Estimates, from a fitted model

For each compound: ML-estimated a lattice parameter [nm]; ML-estimated average atomic volume [Å³]; ML-estimated modulus of rigidity [gigapascals]; ML-estimated hardness [HV]; ML-estimated tensile modulus [gigapascals]
Cu2ZnGe0.1Sn0.9Se4 (I-42m), 0.568 23 25.2 250 67
EuOs2 (Fd-3m), 0.73 18.5 61 490 159
cesium magnesium fluoride (CsMgF3) (P63/mmc), 0.585 17.0 22.2 210 55
potassium hafnium fluoride (KHfF6) (Fm-3m), 0.86 18.3 11.2 160 28.1
Sc3Si2Ir5 (P4/mbm), 0.82 15.2 107 1200 271
platinum antimonide (Pt0.94Sb0.06) (Fm-3m), 0.593 15.5 52 120 141
chromium nickel selenide (Cr6NiSe2) (P-62m), 0.594 13.8 50 490 129
gadolinium silver phosphide (GdAgP) (P-62m), 0.66 20 46.8 370 116
Ce3GeI3 (I4132), 1.22 35 15.9 200 40.9
TaTiCu intermetallic (Im-3m), 0.329 15.8 60 490 162
Ba0.85Sr0.15TiSe3 (P4mm), 0.70 26 21.1 200 54
PrCo1.8As1.9S0.1 (I4/mmm), 0.403 17.0 55 537 140
manganese silver vanadium sulfide (Mn2Ag6VS8) (P-4m2), 0.75 21 13.8 140 36.6
dysprosium iron gallium germanide (Dy4FeGa8.61Ge3.39) (Im-3m), 0.84 18.6 45.9 460 120
CaSiCl6 (R-3), 0.77 26 9.4 130 23.5
osmium oxide (OsO) (Fm-3m), 0.378 10.8 99 1000 255
CaSi3HgO8 (R-3m), 0.85 12.9 39.5 697 106
ErH9C3 (P42/n), 0.98 8.8 15.1 190 37.7
SrP2Te2 (I4/mmm), 0.603 28 15.9 220 39.7
Rb2H2SO5 (P42/mnm), 0.77 15.1 10.3 110 26.2
SrAs12Rh4 (Im-3), 0.88 18.6 64 773 159
Ca2InSbO6 (Fm-3m), 0.74 12.5 78 900 197
barium chromium nickel oxide (BaCr4Ni3O12) (Im-3), 0.72 10.2 89 1200 223
manganese copper rhodium nitride (Mn3Cu0.6Rh0.4N0.87) (Pm-3m), 0.387 12.1 84 752 207
Rb3Er2Br9 (R-3c), 0.96 35 8.0 50 20.5
FeLa2BrO4 (P4/mmm), 0.402 16.2 42.0 440 109
Fe2.6Ga0.4O4 (Fd-3m), 0.84 10.5 61 900 170
Ag3Te2Ca (I4132), 0.79 25 14.9 80 39.3
Co2Ti0.09V0.91Ni intermetallic (Fm-3m), 0.513 11.3 93 380 247
Co8.66Mo4.34 intermetallic (R-3m), 0.479 12.2 109 1000 305
Rb3W2Br9 (P63/mmc), 0.78 32 7.7 80 19.4
Sr3Al2P6H6O18 (R-3), 0.90 12.1 31.2 503 76